## monoclinic Sr2Mg3H10 (space group #12)
ML-r²SCAN results
electronic permittivity by r2SCAN: 3.9